Properties predicted by machine learning for materials that may not exist (not simulated directly)

Calculations on Re(0001) on YTaO4(010) (M′-fergusonite structure) with ML-r²SCAN+rVV10 with HSE06 band edges yield a Schottky barrier to the conduction band of 1.17 eV.
With ML-DFT (r2SCAN), we obtain for a film of crystalline MoTaN₂ on HfSiO₄ (remark: a learned potential made the glass; this method failed a lab check) a gate electrode EWF of 4.95 eV.